Estimates, from a fitted model

Each compound, then its ML-estimated Debye temperature θ_D [K]
Hf<sub>0.07</sub>Ta<sub>0.93</sub> = 256
Li<sub>0.95</sub>Hg<sub>0.05</sub>Br = 233
NbErV = 194
LaNi<sub>2.98</sub>Al<sub>2.02</sub> = 398
Co2GePbS2O7 = 336
SrTi(VO<sub>4</sub>)<sub>2</sub> = 425
BaGe<sub>2</sub>Te<sub>2</sub> = 186
CuAu2 (space group Immm) = 206
Ga<sub>41</sub>W<sub>8</sub> = 248
GaFe<sub>4</sub>Si = 443
Ba0.85As9P3Ir4 = 324
HoIr<sub>4</sub>Sb<sub>12</sub> (space group Im-3, cubic) = 249
LuIr2Sn (space group Fm-3m) = 255
Mn<sub>0.04</sub>Zr<sub>0.96</sub>B<sub>1.97</sub> = 902
HfSnO<sub>4</sub> = 498
CaSi<sub>3</sub>Sn<sub>2</sub>Ru = 342
Sm<sub>2</sub>ZnInPt<sub>3</sub> = 220
Zr(MoS4)2 = 244
Pb<sub>0.6</sub>Bi<sub>1.4</sub>Pd = 149
Na5Pb2O6 = 333
YbRu<sub>2</sub>As<sub>2</sub> = 262
EuAl<sub>2</sub>P<sub>2</sub> = 369
Fe<sub>3</sub>NiGe (space group P2<sub>1</sub>3, cubic) = 363
Al7Cr3 = 550
K<sub>2</sub>PtS<sub>1.95</sub>N<sub>0.05</sub> = 224
Ca<sub>3</sub>Al<sub>3</sub>As<sub>5</sub> (space group R-3c, rhombohedral) = 320
Nd<sub>2</sub>Ir<sub>3</sub>Bi<sub>4</sub> = 170
LaCd<sub>2</sub>O<sub>4</sub> = 328
LuPd<sub>5</sub>Pb<sub>2</sub> = 187
La<sub>3</sub>Ni<sub>4</sub>Sn<sub>13</sub> = 239
Sn<sub>4</sub>Si<sub>3</sub>Se<sub>7</sub> = 195
ScMgSnGe = 315